All values below are estimates from a machine-learned model of what the named method would give, not calculations or measurements. Some random noise has been added.

Within the ML-HSE06 approximation, the association energy (energy released on pairing, with all species neutral) for N on the Si sublattice as a nearest neighbour of a single vanadium atom replacing Ge in SiGe takes the value about 2.5 eV.
Q: What is the ML-r2SCAN+rVV10 relaxed work of separation (cost per unit area of detaching the film, with the impurity on the more favourable face) for Pt3Sn(111) in contact with V-ended VB2(0001) (aluminium diboride structure) across an interface containing 6.0 Al atoms per square nanometre (remark: this method has passed no lab check, and failed one on pairs that react)? A: 4.4 J/m2.
In the ML-HSE06 description of silicon with substitutional Zn on the Si site sitting right next to the Cr-on-Si substitution, the neutral-pair binding energy is 0.7 eV.
Applied to the V3Si/Ge(001) heterointerface hosting the Nb interstitial (remark: an idealized interface), ML-r2SCAN gives the bulk-to-interface segregation energy as about -3.5 eV.
For the total binding energy (fully separated minus clustered, neutral charge states throughout) for the Sb2S2V complex in silicon, the ML-HSE06 value is 8.86 eV.
For the binding energy of one Ge atom in place of a host W atom next to the C interstitial in bulk 2H-WS2 (remark: all defects neutral), ML-HSE06 yields about 2.44 eV.
Going by ML-r2SCAN, the best-site segregation energy for a single Nb interstitial in the interfacial region of amorphous HfO2/Si3Ge(001) (remark: an idealized interface; a learned potential made the glass) should be -1.07 eV.
If ML-HSE06 is used for a complex of one Mo atom in place of a host Zn atom and a single Zn interstitial at nearest-neighbour separation in zinc-blende ZnS, the resulting pair stabilization energy (energy saved by combining two neutral defects into a neutral complex) is 1.7 eV.
Turning to a monovacancy with one Al and one Be substituted in its first shell in Si (Fd-3m), the ML-HSE06 total binding energy (fully separated minus clustered, neutral charge states throughout) amounts to about 2.9 eV.
ML-HSE06 | substitutional In directly beside substitutional Se on the Si site in silicon (remark: all defects neutral) | pairwise binding energy | about 1.9 eV
The ML-HSE06 value of the defect-pair binding energy for an interstitial Cu atom paired with Nb at an interstitial site at nearest-neighbour distance in Si (Fd-3m) (remark: all defects neutral) is 1.1 eV.
The value we adopt for the ML-HSE06 neutral-state binding energy of the Fe interstitial and the Cd_Ge substitutional defect on neighbouring sites in germanium is about 1.5 eV.
At the ML-HSE06 level, the binding energy of the added interstitial for an interstitial Ti atom trapped by the vacancy-dopant cluster Se3V in Si (remark: all defects neutral) is 0.9 eV.
As for the La_In substitutional defect and the H-on-O substitution on neighbouring sites in In2O3 (Ia-3), the binding energy (drop in energy from two distant neutral defects to one neutral pair) with ML-HSE06 comes out at about 0.2 eV.
